## tetragonal CuFr2BrCl3 (I4mm, tetragonal)
ML-r2SCAN+rVV10 results
predicted band gap: 0.27 eV

## rhombohedral InRu4Ti3 (R-3m, rhombohedral), neutral Ti vacancy (V_Ti), Ti-rich regime
ML-r2SCAN results
formation energy: 4.25 eV